A fitted model's guesses for possibly hypothetical materials.

Calculations on an aluminum-for-germanium substitution in trigonal potassium fluorogermanate with ML-r2SCAN with HSE06 band edges (remark: further charges may be stable) yield an acceptor ionization energy (−1/0) of 3.47 eV.
With ML-DD-RSH-CAM, we obtain for an aluminum-for-silicon substitution in silicon dioxide (P3$_{2}$21) (remark: further charges may be stable) an acceptor ionization energy (−1/0) of 3.56 eV.
With ML-DD-RSH-CAM, we obtain for a phosphorus-for-sulfur substitution in CaLaGa$_{3}$S$_{7}$ (P2$_{1}$) (remark: further charges may be stable) an acceptor ionization energy (−1/0) of 1.32 eV.
Calculations on a copper monovacancy in Cu$_{2}$ScInO$_{4}$ (P$\bar{3}$m1) with ML-r2SCAN with HSE06 band edges (remark: further charges may be stable) yield an acceptor ionization energy (−1/0) of 0.12 eV.